Predictions of a model fitted to DFT (not simulated directly).

Crystal; Space group; Case; Theory; Remark; Result
cubic Zr9Zn7Sb8; Fm-3m; (111) slab; ML-RPBE; -; energy of hydrogen adsorption with the revised Perdew–Burke–Ernzerhof (RPBE) functional -0.77 eV
orthorhombic KNdGeO4; Pbcn; neutral vacancy on the O sublattice, O-rich; ML-HSE06; -; formation energy E_f 3.82 eV
BiCuO2(11-20) (P63/mmc) with a CdSe(10-10) (P63mc) overlayer; -; -; ML-r2SCAN+rVV10 with HSE06 band edges; -; valence-band offset (CdSe minus BiCuO2) -0.21 eV
hexagonal rubidium hypophosphite; P63mc; -; ML-r2SCAN; -; formation energy per atom -1.43 eV per atom
Si3N4(10−10) (α-silicon nitride type)/In(101) interface; -; -; ML-r2SCAN+rVV10 with HSE06 band edges; -; electron Schottky barrier 3.87 eV
Hf0.46Ta0.27Si0.27Ox glass; -; -; ML-r2SCAN; a learned potential made the glass; static relative permittivity εr 12.7
monoclinic Ca2MgAs2; C2/c; -; ML-r2SCAN+rVV10; -; hole effective mass mh* 0.63 m_0
amorphous SiO2/HfO2 stack with an oxide layer whose cations are 75% lanthanum and 25% silver; -; -; ML-r2SCAN; "a learned potential made the glass; this method failed a lab check; the HfO2 is largely crystalline"; ΔVt -0.815 V